Estimates for ideal, clean interfaces

P42/mnm CoGa3(111) on R-3m KYS2(10-14) was studied in ML-predicted r2SCAN+rVV10 (remark: this method failed a lab check: work of separation), where its separation work equals 0.7 J m⁻².

Within ML-predicted r2SCAN+rVV10, R-3m Sb2Te3(0001) on R-3 MnTiO3(0001) is found to have a separation work of 0.5 J m⁻².

Within ML-predicted r2SCAN+rVV10, Pm-3m HoRh(111) on Pnma PdGe(101) is found to have a separation work of 3.1 J m⁻².

orthorhombic scandium(III) sulfide (001) on top of trigonal CaMg$_2$As$_2$(0001) was studied in ML-predicted r2SCAN+rVV10, where its separation work equals 0.8 J m⁻².